rhombohedral B2 H8 K1 Na1 in R-3m; ML-r2SCAN shifted to the HSE06 gap; 589 nm birefringence: 0.0053
triclinic Hf5 Mg2 O12 in P1; ML-r2SCAN shifted to the HSE06 gap; 589 nm birefringence: 0.036
orthorhombic Br2 Yb1 in Pnnm; ML-r2SCAN+rVV10 shifted to the HSE06 gap; 589 nm birefringence: 0.052
rhombohedral As2 Cu1 Fe1 O8 in R3; ML-r2SCAN+U shifted to the HSE06 gap; 589 nm birefringence: 0.31
LuBi3O6 in R-3; ML-r2SCAN shifted to the HSE06 gap + spin-orbit coupling; 589 nm birefringence: 0.090
CsGaGeI6 in P312; ML-r2SCAN+rVV10 shifted to the HSE06 gap; 589 nm birefringence: 0.099
tetragonal Ca1 In1 Mo2 O8 in I-4; ML-r2SCAN+U shifted to the HSE06 gap; 589 nm birefringence: 0.33
monoclinic Ag8 Ca3 Ge8 O23 in P21; ML-r2SCAN shifted to the HSE06 gap; 589 nm birefringence: 0.0184